# A fitted model's guesses (not calculations)

ML-r2SCAN+rVV10 with HSE06 band edges run on MgCdTe₂ [P3m1, no. 156], Cd-on-Mg antisite, in the growth limit that most favours this defect (remark: further charges may be stable) finished: formation energy with Fermi level in mid gap = -0.04 eV